# Output of a DFT surrogate for known or invented materials (not simulated directly)

| Compound | Space group | Method | Universal anisotropy index A^U |
|---|---|---|---|
| MgZr2S4 | No. 227 | ML-r2SCAN | 1.25 |
| Cr3Ge4B2W9 | Amm2 | ML-r2SCAN | 0.129 |
| FeAg4 | No. 87 | ML-r2SCAN | 1.79 |
| MgSc2MnCu4Te8 | No. 15 | ML-r2SCAN | 0.40 |
| SnTeSe4 | No. 12 | ML-r2SCAN+rVV10 | 4.1 |
| SrPtTi3 | No. 107 | ML-r2SCAN | 0.34 |
| SrGe2As2 | No. 166 | ML-r2SCAN+rVV10 | 0.94 |
| Zn7In5 | No. 12 | ML-r2SCAN | 1.56 |
| Mg2Ga9Al | No. 123 | ML-r2SCAN | 0.86 |
| Ca2PtRuO6 | C2/m | ML-r2SCAN | 1.70 |
| SrZn7O8 | No. 6 | ML-r2SCAN | 0.36 |
| Sc2AlTe | No. 166 | ML-r2SCAN | 2.27 |
| ScNiP | No. 11 | ML-r2SCAN+rVV10 | 0.131 |
| Y5CuHg5Te12 | No. 164 | ML-r2SCAN | 1.08 |
| Ba6Zn7Ga14Rh4 | P-3m1 | ML-r2SCAN | 0.67 |
| C12H20CuN12Li2O18 | P-1 | ML-r2SCAN+rVV10 | 3.9 |